Neural-network predictions:

[ML-r2SCAN] strontium in titanium at 550 K: free energy of segregation to grain boundaries = -0.49 eV
[ML-r2SCAN] iodine in silver at 700 K: free energy of segregation to grain boundaries = -0.61 eV